Estimates for ideal, clean interfaces

1. TbMg(111) (Pm-3m)/InSe(0001) (P-6m2) stack: ML-estimated r²SCAN+rVV10 (remark: this method failed a lab check: work of separation) work of separation 2.05 J/m²